Approximate values from a learned model for real and hypothetical materials (not first-principles results)

| compound | space group | functional | remark | result |
|---|---|---|---|---|
| La3Ag4Cu2 | C2/m, No. 12 | ML-DFT (r2SCAN) | - | plasma energy ħω_p 3.87 eV |
| melt-quenched amorphous Sn0.49Se0.27S0.24 | - | ML-r2SCAN+rVV10 | a learned potential made the glass | elastic modulus (E) 27.6 GPa |